Surrogate-model predictions

Ba(110) in contact with rock salt-structured ScN(001) by estimated r2SCAN+rVV10 (remark: this method failed its lab check) -> interface separation energy 0.66 J/m2
bcc K(100) deposited on hexagonal Ti₅Si₃(0001) by estimated r2SCAN+rVV10 -> work of separation per unit area 0.94 J/m2
bcc Nb(110) deposited on tetragonal TiAl₃(112) by estimated r2SCAN+rVV10 -> work of separation per unit area 3.72 J/m2
cubic Cs₂PtCl₆(110) deposited on rhombohedral IrF₃(10-14) by estimated r2SCAN+rVV10 -> work of separation per unit area 1.01 J/m2
Td-WTe₂(001) deposited on hexagonal Re(0001) by estimated r2SCAN+rVV10 -> work of separation per unit area 1.64 J/m2
Al(111) in contact with orthorhombic perovskite-structured LaInO₃(100) by estimated r2SCAN+rVV10 (remark: this method failed a lab check: a work of adhesion's change between two substrates) -> interface separation energy 1.62 J/m2
cubic FeRh(100) deposited on orthorhombic Ca₂Ge(100) by estimated r2SCAN+rVV10 (remark: this method failed a lab check: work of separation) -> work of separation per unit area 2.33 J/m2
Cc Cu2SiS3(010) on P63/mmc GaS(0001) by estimated r2SCAN+rVV10 -> work of separation per unit area 0.21 J/m2
tetragonal Fe₂B(001) deposited on C15 LuIr₂(100) by estimated r2SCAN+rVV10 -> work of separation per unit area 4.57 J/m2
cubic YPo(100) deposited on monoclinic Cu₂GeS₃(010) by estimated r2SCAN+rVV10 (remark: this method failed a lab check: work of separation) -> work of separation per unit area 1.64 J/m2
R-3m PdCoO2(01-12) on C2/c ZnSiO3(110) by estimated r2SCAN+rVV10 (remark: this method failed a lab check: work of separation) -> work of separation per unit area 0.99 J/m2
Pm-3m TmAu(110) on R-3c Ga2O3(0001) by estimated r2SCAN+rVV10 (remark: this method failed a lab check: work of separation) -> work of separation per unit area 2.4 J/m2
TiSi₂(010) [Cmcm] deposited on cubic CoAl(100) by estimated r2SCAN+rVV10 -> work of separation per unit area 5.59 J/m2
cubic SrZrO₃(110) deposited on tetragonal TlInTe₂(110) by estimated r2SCAN+rVV10 -> work of separation per unit area 0.98 J/m2
P4/nmm AcOCl(001) on Pm-3m SrTiO3(100) by estimated r2SCAN+rVV10 -> work of separation per unit area 0.58 J/m2
cubic AuZn(110) deposited on hexagonal Cr₂AlC(10-10) by estimated r2SCAN+rVV10 -> work of separation per unit area 1.88 J/m2
hexagonal La(0001) deposited on δ-Ni₂Si(001) by estimated r2SCAN+rVV10 -> work of separation per unit area 3.35 J/m2
P4/mmm FePt(001) on I4/mcm TlSe(100) by estimated r2SCAN+rVV10 (remark: this method failed a lab check: work of separation) -> work of separation per unit area 2.03 J/m2
cubic LaRh₂(100) deposited on tetragonal TaP(001) by estimated r2SCAN+rVV10 -> work of separation per unit area 4.01 J/m2
Fm-3m DyH2(111) on Pm-3n V3Sn(111) by estimated r2SCAN+rVV10 -> work of separation per unit area 2.61 J/m2
hexagonal Co(0001) deposited on cubic CeO₂(111) by estimated r2SCAN+rVV10 (remark: this method failed a lab check: work of separation) -> work of separation per unit area 1.96 J/m2
hexagonal Ru(0001) deposited on orthorhombic CaBr₂(110) by estimated r2SCAN+rVV10 (remark: this method failed a lab check: work of separation) -> work of separation per unit area 0.58 J/m2
Pnma Cr3C2(100) on Fm-3m TbTe(100) by estimated r2SCAN+rVV10 -> work of separation per unit area 2.12 J/m2
cubic LaPt₂(111) deposited on cubic Ge(100) by estimated r2SCAN+rVV10 (remark: this method failed a lab check: work of separation) -> work of separation per unit area 2.43 J/m2